Output of a DFT surrogate for real and hypothetical materials (not calculations)

Within ML-DFT-r2SCAN, orthorhombic La₃Cu₃Ga₈ [Immm] is found to have a formation energy from the elements of -0.54 eV/atom.

Within ML-r²SCAN+rVV10 with HSE06 band edges, Fe(110) on BaF2(110) (fluorite structure) is found to have an electron barrier height of 2.97 eV.

Within ML-r²SCAN+rVV10 with HSE06 band edges, R-3c InF3(10-14) on R-3m KBiS2(10-14) is found to have a valence-band edge of the film above that of the substrate of -4.34 eV.

Within ML-DFT-r2SCAN, tetragonal CrNi₉Al₂ [P4/mmm] is found to have a modulus of rigidity of 104 GPa.

Within ML-r²SCAN+U, monoclinic Ba₃Mn₂TiO₉ [P2₁] is found to have an average electron effective mass of 8.0 m0.

Within ML-DFT-PBEsol, a (201)-oriented tetragonal Ba₇Sr₄EuAlPd₇ surface [P4/mbm] is found to have a surface energy γ of 0.52 J m⁻².

a (100)-oriented orthorhombic Al₂RuO₅ surface [Cmcm] (from the bulk band edges) was studied in ML-DFT-r2SCAN, where its valence band maximum below the vacuum level equals 5.31 eV.

Within ML-DFT-r2SCAN, tetragonal Yb₇TeS₁₆ [P4̄m2] is found to have a modulus of rigidity of 32.7 GPa.

Within ML-r²SCAN+rVV10, Fr2BeS2 [Cccm] is found to have a formation energy from the elements of -1.32 eV/atom.

An isolated Cu solute atom in body-centered cubic elemental tantalum was studied in ML-DFT-r2SCAN, where its heat of solution ΔH_sol from the pure element equals 0.69 eV.

ML tin monosulfide/scandium(0001) was studied in ML-r²SCAN+rVV10 with HSE06 band edges (remark: this method failed a lab check), where its electron barrier height equals 0.95 eV.

cubic Cs₂SiI₆ [Fm3̄m] was studied in ML-r²SCAN+rVV10, where its modulus of rigidity equals 6.8 GPa.

amorphous Ge₂₄Sb₁₇Se₅₉ was studied in ML-r²SCAN+D3 (remark: a learned potential made the glass), where its formation energy per atom equals -0.17 eV/atom.

Within ML-DFT-r2SCAN, monoclinic Y₂Si₇Ni₃ [Cm] is found to have a Drude plasma energy ħΩ_p of 3.72 eV.

Within ML-DFT-r2SCAN, a (0001)-oriented hexagonal Zr₅ZnSb₃ surface [P6₃/mcm] is found to have a surface energy γ of 1.49 J m⁻².

Within ML-r²SCAN with hybrid band edges, a-Zr₀.₇Sc₀.₃O₁.₈₅ in contact with gallium nitride (remark: a learned potential made the glass; this method failed a lab check) is found to have an electron injection barrier of 1.43 eV.